Estimates from a network trained on simulations for possibly hypothetical materials.

Ba2Y2CuPtO8 (Pnma) by ML-HSE06 -> predicted E$_{gap}$ 3.07 eV
rhombohedral B$_{6}$C$_{5}$N$_{6}$ (R$\bar{3}$) by ML-HSE06 -> predicted E$_{gap}$ 1.48 eV
orthorhombic Zr$_{2}$Pd$_{2}$Al (Pmma) by ML-HSE06 -> predicted E$_{gap}$ 0.00 eV
monoclinic Na$_{6}$Ta$_{5}$NbClF$_{35}$ (C2) by ML-HSE06 -> predicted E$_{gap}$ 5.54 eV
Sr2TiGeO6 (P4/mmm) by ML-HSE06 -> predicted E$_{gap}$ 3.19 eV
orthorhombic AgHg$_{2}$PO$_{4}$ (Pbam) by ML-HSE06 -> predicted E$_{gap}$ 2.17 eV
orthorhombic CsInMgSe$_{3}$ (Cmcm) by ML-HSE06 -> predicted E$_{gap}$ 2.30 eV
trigonal Zn$_{3}$WN$_{4}$ (P$\bar{3}$) by ML-G0W0 with spin-orbit coupling -> predicted E$_{gap}$ 3.47 eV
monoclinic Na$_{2}$ZnRh$_{2}$O$_{6}$ (C2/m) by ML-HSE06 -> predicted E$_{gap}$ 0.94 eV
Na6Li3CuPb4CO15 (P-1) by ML-HSE06 -> predicted E$_{gap}$ 1.87 eV
triclinic C$_{10}$H$_{8}$CoV$_{6}$O$_{4}$Se$_{2}$ (P$\bar{1}$) by ML-HSE06 -> predicted E$_{gap}$ 0.89 eV
Mn2ZnCuO6 (P1) by ML-HSE06 -> predicted E$_{gap}$ 2.26 eV
monoclinic HfV$_{2}$Ni$_{4}$N$_{4}$ (Pm) by ML-HSE06 -> predicted E$_{gap}$ 0.00 eV
rhombohedral ordered Sr$_{3.5}$Ca$_{0.5}$PtO$_{6}$ (R32) by ML-HSE06 -> predicted E$_{gap}$ 3.96 eV
monoclinic ordered RbHfTa$_{0.5}$Nb$_{0.5}$O$_{5}$ (P2$_{1}$) by ML-HSE06 -> predicted E$_{gap}$ 4.74 eV
Ba3Ac3ReHN7 (P-1) by ML-HSE06 -> predicted E$_{gap}$ 1.73 eV
tetragonal CaHg$_{2}$Sb$_{2}$ (I4$_{1}$/amd) by ML-DD-r2SCANH with spin-orbit coupling -> predicted E$_{gap}$ 0.59 eV
NaBiTeSe (Cmc21) by ML-HSE06 -> predicted E$_{gap}$ 1.39 eV
orthorhombic PbGaF$_{7}$ (Imma) by ML-DD-r2SCANH with spin-orbit coupling -> predicted E$_{gap}$ 7.32 eV
monoclinic Li$_{2}$PbSiSe$_{3}$O (Cm) by ML-HSE06 -> predicted E$_{gap}$ 2.31 eV
monoclinic CoHC$_{5}$O$_{4}$ (C2/m) by ML-DD-r2SCANH with spin-orbit coupling -> predicted E$_{gap}$ 3.84 eV
monoclinic CsGeS$_{2}$ (P2$_{1}$/c) by ML-DD-RSH-CAM with spin-orbit coupling -> predicted E$_{gap}$ 4.00 eV
rhombohedral La$_{6}$Sc$_{3}$Ge$_{2}$BiAs$_{4}$ (R$\bar{3}$m) by ML-HSE06 -> predicted E$_{gap}$ 0.00 eV
BaSO4 (Cmcm) by an ML model of an optimally tuned hybrid with spin-orbit coupling -> predicted E$_{gap}$ 9.82 eV
rhombohedral Ba$_{11}$Zr$_{5}$Sb$_{6}$O$_{33}$ (R3m) by ML-HSE06 -> predicted E$_{gap}$ 3.32 eV
monoclinic Ni$_{4}$Ge$_{3}$ (C2/c) by ML-HSE06 -> predicted E$_{gap}$ 0.00 eV
Mn3Br7F (Cm) by ML-HSE06 -> predicted E$_{gap}$ 0.09 eV
Ba3In2Bi4O12 (P21/c) by an ML model of an optimally tuned hybrid with spin-orbit coupling -> predicted E$_{gap}$ 3.47 eV
monoclinic Fe$_{4}$Rh$_{2}$Pt$_{5}$ (C2/m) by ML-HSE06 -> predicted E$_{gap}$ 0.00 eV
tetragonal Ba$_{2}$BiNi$_{2}$TaO$_{8}$ (P4/mmm) by ML-HSE06 -> predicted E$_{gap}$ 2.13 eV
triclinic C$_{28}$H$_{26}$Cu$_{2}$N$_{6}$S$_{4}$ (P$\bar{1}$) by ML-HSE06 -> predicted E$_{gap}$ 2.75 eV
triclinic Tl$_{2}$Y$_{2}$O(PO$_{4}$)$_{2}$ (P$\bar{1}$) by ML-HSE06 -> predicted E$_{gap}$ 4.72 eV